crystal	space group	theory	E_coh [eV per atom]
NaLi12Rh4InN6	No. 164	ML-DFT (r2SCAN)	3.48
Li25Zr12CAs23	No. 146	ML-DFT (r2SCAN)	3.95
Fe20Ga3B6	Fm-3m	ML-DFT (r2SCAN)	4.88
Mg21Zr14Mn2Ru3Au24	No. 164	ML-DFT (r2SCAN)	4.04